Predictions of a model fitted to DFT for known or invented materials (not first-principles results)

* Hf$_6$Ti$_3$Bi$_2$MoO$_{24}$ (space group C2): ML-r2SCAN+U formation energy -3.15 eV/atom
* BaHf0.5Ti0.5O3/KTa0.75Nb0.25O3 on NdScO3(001): an ML model of a dielectric-dependent hybrid with spin–orbit coupling (remark: this method failed a lab check) electron barrier from the first layer into the second -0.83 eV
* Sr$_2$FeCrO$_5$ (space group Ima2): ML-r2SCAN static dielectric constant 17.2
* amorphous Sn41Ga38Zn21 oxide: ML-r2SCAN (remark: a learned potential made the glass) static dielectric constant 13.6
* amorphous Zr58Y19Hf14Ir9: ML-r2SCAN (remark: a learned potential made the glass) density 7.83 g/cm³
* PtSe$_2$ monolayer/Re (0001): ML-r2SCAN+rVV10 unrelaxed work of separation 1.74 J/m²
* β-Al$_{1.25}$Ga$_{0.75}$O$_3$/β-In$_{0.25}$Ga$_{1.75}$O$_3$ heterostructure on β-AlGaO$_3$(010): an ML model of a dielectric-dependent hybrid with spin–orbit coupling (remark: this method failed a lab check) electron barrier from the first layer into the second -1.66 eV
* Y$_2$PbPtC (space group P4/mmm): ML-r2SCAN plasma frequency 4.70 eV